Surrogate-model predictions

Formula  Theory  Remark  Work of separation (WoS) [J m-2]
CaPtO3 (011) with a MoB (001) overlayer  ML-estimated r2SCAN+rVV10  this method failed a lab check: work of separation  2.96